A fitted model's guesses for possibly hypothetical materials (not first-principles results):

ML-r2SCAN+rVV10 gives Cmcm FeAl6(100) on Im-3m W(110), fit 3 (remark: this method failed a lab check) a work of separation (WoS) of 4.04 J/m².